Estimates for ideal, clean interfaces

Formula; Method; Remark; Result
hexagonal ThIr5(10-10) on top of hexagonal cadmium selenide (10-10); surrogate r²SCAN+rVV10; this method failed a lab check: work of separation; work of interfacial separation 1.88 J m⁻²
P63/mmc Cr2AlC(0001) on Pm-3m HfIr3(111); surrogate r²SCAN+rVV10; -; work of interfacial separation 6.3 J m⁻²
P21/c Pd7Se2(100) on P-3m1 SnS2(0001); surrogate r²SCAN+rVV10; this method failed a lab check: work of separation; work of interfacial separation 0.88 J m⁻²
cubic cobalt disilicide (110) on top of tetragonal zinc gallium selenide (100); surrogate r²SCAN+rVV10; this method failed a lab check: work of separation; work of interfacial separation 1.02 J m⁻²
Fm-3m Cu(100) on P-3m1 PdTe2(0001); surrogate r²SCAN+rVV10; -; work of interfacial separation 1.76 J m⁻²
hexagonal magnesium(0001) on top of orthorhombic strontium hydride (011); surrogate r²SCAN+rVV10; this method failed a lab check: work of separation; work of interfacial separation 0.68 J m⁻²
orthorhombic Ti3B4(001) on top of rhombohedral Mo3Te4(11-20); surrogate r²SCAN+rVV10; -; work of interfacial separation 2.04 J m⁻²
Os(0001) on Al-ended V2AlC(0001) (211 MAX structure); surrogate r²SCAN+rVV10; this method has passed no lab check, and failed one on pairs that react; work of separation (WoS) 4.65 J m⁻²
cubic YPt2(111) on top of orthorhombic barium iodide (001); surrogate r²SCAN+rVV10; this method failed a lab check: work of separation; work of interfacial separation 0.9 J m⁻²
cubic platinum(111) on top of rhombohedral Sr3P2O8(01-12); surrogate r²SCAN+rVV10; this method failed a lab check: work of separation; work of interfacial separation 0.88 J m⁻²
Pm-3m NiAl(111) on C2/m Ni3Sn4(100); surrogate r²SCAN+rVV10; -; work of interfacial separation 3.39 J m⁻²
Pm-3m YZn(111) on Pm-3m ZrRh3(111); surrogate r²SCAN+rVV10; -; work of interfacial separation 3.61 J m⁻²